Values estimated by a neural network (not calculations).

[ML-r²SCAN+rVV10] Rb3AlBi2 [No. 72]: shear modulus = 7.0 GPa
[ML-r²SCAN] Sc10Al3Te3 [R-3m]: shear modulus = 44.3 GPa
[ML-r²SCAN] DyAgTl2 [No. 139]: shear modulus = 24.6 GPa
[ML-r²SCAN+U] Ba2BiCoO5 [No. 36]: shear modulus = 26.7 GPa